Machine-learning estimates for materials that may not exist (not simulated directly).

## Y2Ga6Si2O11 (I-42m), interstitial Pd atom (Pd(i)), in the growth that favours it most
ML-r2SCAN with HSE06 band edges results
remark: further charges may be stable
midgap formation energy: 1.82 eV

## Sc6Ge2Se3S (C2/m), neutral S vacancy (VS), S-rich
ML-r²SCAN results
E_form: 4.78 eV

## a-Zr-Al-W-O (cation ratio Zr:Al:W = 66:26:8)
ML-r2SCAN+rVV10 results
remark: a learned potential made the glass
mass density ρ_m: 5.21 g/cc

## SiO2/HfO2 (amorphous, oxide dipole layer with Tm/Y = 50/50)
ML-r²SCAN results
remark: a learned potential made the glass; this method failed a lab check; the HfO2 is largely crystalline
V_t shift: -0.318 V

## AgNbO3/PbHfO3 grown on Ca0.5Pb0.5SnO3(001)
an ML model of a dielectric-dependent hybrid + SOC results
remark: this method failed a lab check
ΔE_v (AgNbO3 relative to PbHfO3): -0.05 eV

## cubic CdS(110) with a cubic In2O3(110) overlayer
ML-r2SCAN+rVV10 with HSE06 band edges results
ΔE_v (In2O3 relative to CdS): -1.05 eV

## NaLi3GeO4 (I41/a)
ML-r²SCAN results
m_h*: 8.9 m_0

## Cu9Ge2O8Cr (C2/m)
ML-r²SCAN results
incompressibility: 109 GPa

## weberite-type Na2ZnGaF7
ML-r2SCAN+U results
remark: without LO-TO splitting
maximum zone-center phonon frequency (no LO-TO splitting): 598 cm^-1

## CaLu3BiSi3O13 (P-3)
ML-r²SCAN results
m_h*: 5.3 m_0

## Hg8Rh15VS32 (P1)
ML-r2SCAN+U results
formation energy: -0.53 eV/atom

## Hf3As4 (I-43d), Nb-on-Hf substitution (NbHf)
ML-HSE results
remark: further charges may be stable
trap level E_t − E_v (+/0): 0.33 eV